Approximate values from a learned model for real and hypothetical materials:

Within ML-r2SCAN+U, zinc copper plutonium oxide (ZnCuPu2O6) (space group R-3) is found to have a site magnetic moment (max.) of 3.62 μB.
Within ML-HSE, rubidium holmium tungsten oxide (RbHoW2O8) (space group C2/c) is found to have a sub-gap reflectivity R of 0.105.